Q: What does ML-r2SCAN+rVV10 give for ZnGa₂Se₄(001)/cubic C(111), fit 2 (remark: this method failed a lab check)?
A: The work of separation per unit area is 2.24 J m⁻².

Task: estimate the ML-r2SCAN+rVV10 result for KDyS₂(101̄4)/BaHBr(001) (remark: this method failed a lab check).
Answer: work of separation per unit area 0.45 J m⁻²

Q: What does ML-r2SCAN+rVV10 give for Sn(101)/Te(101̄0) (remark: this method failed a lab check)?
A: The work of separation per unit area is 0.62 J m⁻².

Q: What does ML-r2SCAN+rVV10 give for I-4 Ni3P(110) on P6222 NbSi2(10-10) (remark: this method failed a lab check)?
A: The work of separation per unit area is 3.33 J m⁻².